trigonal barium beryllium oxide (Ba35BeO36) (space group P3m1) was studied in ML-r2SCAN, where its vt equals 2.26 km s⁻¹.
monoclinic barium tin hydride (BaSn2H6) (space group C2/c) was studied in ML-r2SCAN, where its vt equals 1.59 km s⁻¹.
Within ML-r2SCAN, CeHoInNi4 (space group Pmmn) is found to have a vt of 2.03 km s⁻¹.
La4CoGa12 (space group Im-3m) was studied in ML-r2SCAN, where its vt equals 2.70 km s⁻¹.
Pt4AlSi (space group Pmc21) was studied in ML-r2SCAN, where its vt equals 2.02 km s⁻¹.
tetragonal tantalum niobium silver oxide (Ta2NbAg3O9) (space group P4/mmm) was studied in ML-r2SCAN, where its vt equals 3.05 km s⁻¹.
HfAs (space group Fm-3m) was studied in ML-r2SCAN, where its vt equals 2.45 km s⁻¹.
Within ML-r2SCAN, triclinic yttrium hafnium iron silicide (Y2HfFe20Si9) (space group P-1) is found to have a vt of 3.34 km s⁻¹.